{"compound": "trigonal SnSe2(0001)/orthorhombic LaGaO3(001), lattice match 2", "method": "ML-r2SCAN+rVV10", "remark": "this method failed a lab check", "work of separation [J/m²]": 0.36}
{"compound": "Fr4MnCl6", "space_group": "I4/mmm", "method": "ML-r2SCAN+U+rVV10", "mean electron effective mass [m_e]": 0.40}
{"compound": "cubic CrN(100)/tetragonal SmSF(001)", "method": "ML-r2SCAN+rVV10", "remark": "this method failed a lab check", "work of separation [J/m²]": 0.93}
{"compound": "interface between Ta3B4 and Si(111)", "method": "ML-DFT-r2SCAN", "interface energy [J/m²]": 1.64}
{"compound": "YZn on Si(110)", "method": "ML-r2SCAN with HSE06 band edges", "remark": "this method failed a lab check", "electron barrier [eV]": 0.34}
{"compound": "Li5TcWN5", "space_group": "P-1", "system": "(0 1 -1) face", "method": "ML-DFT-r2SCAN", "surface energy [J/m2]": 0.73}
{"compound": "YCu2Os2", "space_group": "I4/mmm", "method": "ML-DFT-r2SCAN", "remark": "without LO-TO splitting", "highest zone-center phonon frequency [cm-1]": 268}
{"compound": "stack with a mixed oxide of gallium (75%) and polonium (25%) between amorphous SiO2 and amorphous HfO2", "method": "ML-DFT-r2SCAN", "remark": "a learned potential made the glass; this method failed a lab check; the HfO2 is largely crystalline", "threshold shift [V]": -0.291}